{"formula": "CdIn4O6", "sg": "P4/mnc", "xc": "ML-r²SCAN+rVV10 and r²SCAN", "IR intensity summed over all modes [km/mol]": 7328}
{"formula": "La2S3", "sg": "Ia-3", "xc": "ML-r2SCAN", "ionic contribution to the dielectric constant": 8.0}
{"formula": "Mo3SeI4Br3", "sg": "P3m1", "xc": "ML-r²SCAN+rVV10", "ΔHf (incl. SOC) [eV atom⁻¹]": -0.55}
{"formula": "Ag3AuNi3", "sg": "Cmmm", "xc": "ML-r2SCAN", "imaginary part of the dielectric constant at a wavelength of 633 nm": 16.3}